Estimates for ideal, clean interfaces

ML-estimated r²SCAN+rVV10 gives I41/amd ScPO4(100) on Ibam SiSe2(100) a work of separation of 0.17 J/m².

ML-estimated r²SCAN+rVV10 predicts that tetragonal HfO2(100)/tetragonal BiOBr(001) has a work of separation of 0.31 J/m².

ML-estimated r²SCAN+rVV10 gives fcc Pt(111)/trigonal Sc2C(01-11) a work of separation of 4.33 J/m².

ML-estimated r²SCAN+rVV10 predicts that P-6m2 WN(10-10) on Cmcm VB(010) has a work of separation of 5.23 J/m².

ML-estimated r²SCAN+rVV10 gives an AgMg(110)/MoN(10−11) stack (remark: this method has passed no lab check, and failed one on pairs that react) a work of separation of 2.43 J/m².

ML-estimated r²SCAN+rVV10 gives hexagonal Dy(0001)/cubic Cs2SnCl6(111) (remark: this method failed a lab check: work of separation) a work of separation of 1.55 J/m².

ML-estimated r²SCAN+rVV10 gives D0a TaNi3(001)/cubic C(111) (remark: this method failed a lab check: work of separation) a work of separation of 5.15 J/m².

ML-estimated r²SCAN+rVV10 predicts that tetragonal TiAl(101)/palmierite-type Ba3P2O8(0001) (remark: this method failed a lab check: work of separation) has a work of separation of 0.72 J/m².